Surrogate-model predictions for materials that may not exist (not first-principles results).

ML-r2SCAN gives Mg3La2In (P4/mmm) a reflectivity at the dip wavelength of 57.0 %.
ML-r2SCAN+rVV10 gives V(110) on rock salt-type LiCl(001) (remark: this method failed a lab check) a contact angle (CA) of 147 deg.